Ca6Ni2Au [Immm]
functional: ML-DFT-r2SCAN
predicted band gap: 0.00 eV

AlGe4 [Pmma]
functional: ML-DFT-r2SCAN
predicted band gap: 0.00 eV

zirconium gallium germanide Zr2Ga5Ge [Cm]
functional: ML-DFT-r2SCAN
predicted band gap: 0.00 eV

Y4RhTe2S [P2/m]
functional: ML-r²SCAN+rVV10
predicted band gap: 0.00 eV

Na4Er(P3S9)2Cl·3H2O [P63/m]
functional: ML-DFT-r2SCAN
remark: 4f levels left out
predicted band gap: 3.33 eV

SrIn2AsP [P21/m]
functional: ML-r²SCAN+rVV10
predicted band gap: 0.61 eV

C30H28N2O4 [P-1]
functional: ML-r²SCAN+rVV10
predicted band gap: 2.48 eV

La3YP8Ru8 [I-4m2]
functional: ML-DFT-r2SCAN
predicted band gap: 0.00 eV

Co-Ir compound Co5Ir3 [Cmmm]
functional: ML-DFT-r2SCAN
predicted band gap: 0.00 eV

MgAu2SnGe [P4/nmm]
functional: ML-DFT-r2SCAN
predicted band gap: 0.00 eV

Tl2Sn2Si2O7 [P-3m1]
functional: ML-DFT-r2SCAN
predicted band gap: 2.64 eV

rubidium thallium neptunium sulfide Rb3TlNp2S6 [C2/m]
functional: ML-r²SCAN+rVV10
predicted band gap: 0.54 eV